Estimates for ideal, clean interfaces

tetragonal Zr<sub>2</sub>Ni(211) on a cubic HfRu(110) substrate was studied in ML-predicted r²SCAN+rVV10, where its work of separation equals 4.15 J/m^2.
orthorhombic WP<sub>2</sub>(111) on a hexagonal CaP(10-10) substrate was studied in ML-predicted r²SCAN+rVV10 (remark: this method failed a lab check: work of separation), where its work of separation equals 1.8 J/m^2.
cubic CoSi<sub>2</sub>(111) on an ε-GaSe(0001) substrate was studied in ML-predicted r²SCAN+rVV10 (remark: this method failed a lab check: work of separation), where its work of separation equals 0.41 J/m^2.
Within ML-predicted r²SCAN+rVV10, inverse perovskite Ti<sub>3</sub>AlN(110) on a C11b TaNi<sub>2</sub>(001) substrate is found to have a work of separation of 4.73 J/m^2.
cubic perovskite RbCaF<sub>3</sub>(100) on a cubic GaSb(110) substrate was studied in ML-predicted r²SCAN+rVV10, where its work of separation equals 0.31 J/m^2.
tetragonal Pt<sub>2</sub>Si(112) on a face-centered cubic Pt(110) substrate was studied in ML-predicted r²SCAN+rVV10, where its work of separation equals 4.25 J/m^2.
Within ML-predicted r²SCAN+rVV10, NiAl(110) on a X2 oxyorthosilicate-type Y<sub>2</sub>SiO<sub>5</sub>(−111) substrate (remark: this method failed a lab check: a work of adhesion's change between two substrates) is found to have a work of separation of 1.32 J/m^2.
Pm-3m YPt3(100) on Pm-3m LaPd3(110) was studied in ML-predicted r²SCAN+rVV10, where its work of separation equals 3.51 J/m^2.
Ni(001) on a V-terminated A15-type V<sub>3</sub>Si(111) substrate was studied in ML-predicted r²SCAN+rVV10 (remark: this method has passed no lab check, and failed one on pairs that react), where its work of separation equals 4.77 J/m^2.
Pb(001) on Sr-ended SrVO3(001) (cubic perovskite structure) was studied in ML-predicted r²SCAN+rVV10 (remark: this method has passed no lab check, and failed one on pairs that react), where its work of separation equals 0.59 J/m^2.
Within ML-predicted r²SCAN+rVV10, tetragonal Pb<sub>2</sub>ZrTiO<sub>6</sub>(110) [perovskite (100)] on a rhombohedral Al<sub>2</sub>O<sub>3</sub>(0001) substrate is found to have a work of separation of 2.04 J/m^2.
Within ML-predicted r²SCAN+rVV10, Fd-3m Ge(110) on P4/nmm SrTiN2(001) is found to have a work of separation of 0.77 J/m^2.
Within ML-predicted r²SCAN+rVV10, hexagonal LaCu<sub>2</sub>(10-11) on an orthorhombic AlInN<sub>2</sub>(110) [wurtzite (10-10)] substrate (remark: this method failed a lab check: work of separation) is found to have a work of separation of 2.54 J/m^2.
Within ML-predicted r²SCAN+rVV10, P4/mmm MnIr(110) on Pnma PdGe(111) is found to have a work of separation of 3.39 J/m^2.
monoclinic Pd<sub>7</sub>Se<sub>2</sub>(10-1) on a TiSi<sub>2</sub>(010) (Cmcm) substrate was studied in ML-predicted r²SCAN+rVV10, where its work of separation equals 3.5 J/m^2.
Within ML-predicted r²SCAN+rVV10, cubic KZnF<sub>3</sub>(110) on a cubic VFeSb(110) substrate is found to have a work of separation of 1.34 J/m^2.
hexagonal Mo<sub>2</sub>GaC(0001) on a body-centered cubic Ta(110) substrate was studied in ML-predicted r²SCAN+rVV10, where its work of separation equals 5.95 J/m^2.
tetragonal Sn(100) on an orthorhombic ScAlN<sub>2</sub>(100) [wurtzite (11-20)] substrate was studied in ML-predicted r²SCAN+rVV10 (remark: this method failed a lab check: work of separation), where its work of separation equals 1.23 J/m^2.
P63/mmc Sm(0001) on R-3m CaCN2(01-12) was studied in ML-predicted r²SCAN+rVV10 (remark: this method failed a lab check: work of separation), where its work of separation equals 0.93 J/m^2.
Within ML-predicted r²SCAN+rVV10, P63/mmc PdTe(10-11) on Cmcm ScSi(111) is found to have a work of separation of 1.88 J/m^2.
Within ML-predicted r²SCAN+rVV10, Fd-3m ZrW2(110) on Pm-3n Nb3Te(110) is found to have a work of separation of 7 J/m^2.
Within ML-predicted r²SCAN+rVV10, hexagonal Pm(0001) on a hexagonal GaN(0001)B substrate (remark: this method failed a lab check: work of separation) is found to have a work of separation of 3.26 J/m^2.
C2/c Bi2Se3O10(100) on Fm-3m GeTe(111) was studied in ML-predicted r²SCAN+rVV10, where its work of separation equals 0.39 J/m^2.
tetragonal Zr<sub>5</sub>Te<sub>4</sub>(100) on a cubic FeSi(110) substrate was studied in ML-predicted r²SCAN+rVV10 (remark: this method failed a lab check: work of separation), where its work of separation equals 1.88 J/m^2.
Pm-3m AuZn(100) on P-421m BaTe3(001) was studied in ML-predicted r²SCAN+rVV10 (remark: this method failed a lab check: work of separation), where its work of separation equals 1 J/m^2.
Within ML-predicted r²SCAN+rVV10, P6/mmm BaAg5(10-10) on Pnma SrNbO3(010) is found to have a work of separation of 1.2 J/m^2.
orthorhombic Nb<sub>2</sub>C(201) on a zircon-type CaCrO<sub>4</sub>(110) substrate was studied in ML-predicted r²SCAN+rVV10 (remark: this method failed a lab check: work of separation), where its work of separation equals 2.3 J/m^2.
Within ML-predicted r²SCAN+rVV10, hexagonal Co(10-10) on a hexagonal Ru<sub>2</sub>B<sub>3</sub>(10-11) substrate is found to have a work of separation of 4.34 J/m^2.
Within ML-predicted r²SCAN+rVV10, orthorhombic Pd<sub>7</sub>Se<sub>4</sub>(010) on a tetragonal TiAl<sub>3</sub>(112) substrate is found to have a work of separation of 2.98 J/m^2.
Within ML-predicted r²SCAN+rVV10, tetragonal WSi<sub>2</sub>(001) on a monoclinic Sr<sub>2</sub>Ru<sub>3</sub>O<sub>10</sub>(100) substrate is found to have a work of separation of 2.61 J/m^2.
Within ML-predicted r²SCAN+rVV10, 3C-Ag(100) on an orthorhombic Ba<sub>3</sub>P<sub>4</sub>(110) substrate (remark: this method failed a lab check: work of separation) is found to have a work of separation of 0.96 J/m^2.
P63/mmc Tm(0001) on I41/amd TbVO4(100) was studied in ML-predicted r²SCAN+rVV10 (remark: this method failed a lab check: work of separation), where its work of separation equals 2.87 J/m^2.